Approximate values from a learned model.

At the ML-r²SCAN+U level, Sr$_3$ZnO$_4$ (space group R-3) (remark: without LO-TO splitting) shows a highest optical phonon frequency at Γ of 562 1/cm.
At the ML-DFT (r2SCAN) level, Na$_2$ZrTe$_3$ (space group C2/m) (remark: without LO-TO splitting) shows a highest optical phonon frequency at Γ of 203 1/cm.
According to ML-DFT (r2SCAN), La$_5$Y$_2$Lu$_3$O$_{15}$ (space group P-1) (remark: without LO-TO splitting) has a highest optical phonon frequency at Γ of 601 1/cm.
At the ML-DFT (r2SCAN) level, Dy$_4$Si$_3$S$_{12}$ (space group P2$_1$/c) (remark: without LO-TO splitting) shows a highest optical phonon frequency at Γ of 600 1/cm.
At the ML-DFT (r2SCAN) level, PBC4N4 (space group P-43m) (remark: without LO-TO splitting) shows a highest optical phonon frequency at Γ of 2433 1/cm.
According to ML-r²SCAN+rVV10, CuY$_5$S$_8$ (space group F-43m) (remark: without LO-TO splitting) has a highest optical phonon frequency at Γ of 342 1/cm.
According to ML-r²SCAN+rVV10, CsAc2Cd2BiTe6 (space group Amm2) (remark: without LO-TO splitting) has a highest optical phonon frequency at Γ of 162 1/cm.
At the ML-DFT (r2SCAN) level, Zr$_{15}$Zn$_6$Ga$_9$Si$_{10}$ (space group P6$_3$/mcm) (remark: without LO-TO splitting) shows a highest optical phonon frequency at Γ of 372 1/cm.
At the ML-r²SCAN+rVV10 level, LaAl$_2$AsSe$_3$O$_7$ (space group R-3m) (remark: without LO-TO splitting) shows a highest optical phonon frequency at Γ of 898 1/cm.
According to ML-r²SCAN+rVV10, Ra2MgAs2 (space group Ibam) (remark: without LO-TO splitting) has a highest optical phonon frequency at Γ of 271 1/cm.
At the ML-DFT (r2SCAN) level, Zn$_3$Co$_2$Ni$_3$Pd$_2$ (space group Pmmm) (remark: without LO-TO splitting) shows a highest optical phonon frequency at Γ of 271 1/cm.
At the ML-r²SCAN0 level, Li2SnF6 (space group P42/mnm) (remark: without LO-TO splitting) shows a highest optical phonon frequency at Γ of 646 1/cm.
At the ML-DFT (r2SCAN) level, Ag$_2$Ti(IO$_3$)$_6$ (space group R-3) (remark: without LO-TO splitting) shows a highest optical phonon frequency at Γ of 830 1/cm.
According to ML-DFT (r2SCAN), BaCa3Cu2O6 (space group Cm) (remark: without LO-TO splitting) has a highest optical phonon frequency at Γ of 588 1/cm.
At the ML-r²SCAN+rVV10 level, Li$_2$MgMoS$_4$ (space group C2) (remark: without LO-TO splitting) shows a highest optical phonon frequency at Γ of 421 1/cm.
At the ML-DFT (r2SCAN) level, VCrGaFeCo$_{12}$Pt$_3$ (space group F-43m) (remark: without LO-TO splitting) shows a highest optical phonon frequency at Γ of 329 1/cm.
At the ML-r²SCAN+U level, Sr$_4$Zn$_3$O$_9$ (space group P321) (remark: without LO-TO splitting) shows a highest optical phonon frequency at Γ of 792 1/cm.
According to ML-DFT (r2SCAN), Ti$_3$Po$_5$Ge$_2$O$_{20}$ (space group P1) (remark: without LO-TO splitting) has a highest optical phonon frequency at Γ of 849 1/cm.
According to ML-r²SCAN+rVV10, MgSn$_3$Se$_4$ (space group I-42m) (remark: without LO-TO splitting) has a highest optical phonon frequency at Γ of 242 1/cm.
At the ML-r²SCAN+U+rVV10 level, MnC6O6N2H6Se2F6 (space group P-1) (remark: without LO-TO splitting) shows a highest optical phonon frequency at Γ of 3232 1/cm.
At the ML-DFT (r2SCAN) level, calcium nitride fluoride (space group R-3m) (remark: without LO-TO splitting) shows a highest optical phonon frequency at Γ of 482 1/cm.
According to ML-DFT (r2SCAN), Ba3Ca3Hf2Zr2Ti2O18 (space group P-1) (remark: without LO-TO splitting) has a highest optical phonon frequency at Γ of 814 1/cm.
At the ML-DFT (r2SCAN) level, MgZnF4 (space group I41/a) (remark: without LO-TO splitting) shows a highest optical phonon frequency at Γ of 521 1/cm.
According to ML-r²SCAN+U, MnRhZrO$_5$ (space group P2$_1$/c) (remark: without LO-TO splitting) has a highest optical phonon frequency at Γ of 713 1/cm.